Output of a DFT surrogate for known or invented materials:

Q: What does ML-HSE give for Sr3Cu3(PO4)4 (P21/c)?
A: The refractive index (RI) is 1.69.

Task: estimate the ML-r2SCAN+rVV10 shifted to the HSE06 gap result for BSF (Amm2).
Answer: α_dir(589 nm) 0.0 per μm

Q: What does ML-r²SCAN give for YPt12B6 (R-3m)?
A: The A^U is 1.20.

Q: What does ML-r²SCAN give for ScZr3Ir2 (Pmc21)?
A: The minimum plasma energy ħω_p is 2.25 eV.

Task: estimate the ML-r²SCAN result for YBa5In6 (Immm).
Answer: vl 2.99 km s⁻¹

Q: What does ML-r2SCAN+rVV10 give for orthorhombic CoAsS(010) covered by monoclinic HfS3(001)?
A: The minimum interfacial distance is 3.03 Å.

Task: estimate the ML-r2SCAN+rVV10 result for Fm-3m Al(100) on R-3m RbHoO2(10-14), fit 3.
Answer: interfacial dipole energy 3.22 eV

Q: What does ML-r²SCAN give for Y2Pd5Ga4 (Fmmm)?
A: The real part of the dielectric function at 633 nm is -5.2.

Q: What does ML-r²SCAN give for YAl3Cu2 (P6/mmm)?
A: The real part of the dielectric function at 633 nm is -0.6.

Task: estimate the ML-r²SCAN result for ScHf4Zn (P4/mmm).
Answer: ħω of the lowest plasmon 16.2 eV

Task: estimate the ML-r²SCAN result for NbPd6Ag (P63mc).
Answer: bulk/shear modulus ratio 2.98

Q: What does ML-r2SCAN+rVV10 give for Ba4CaO5 (R-3m)?
A: The vibrational Helmholtz energy A_vib at 50 K is 33.7 meV/atom.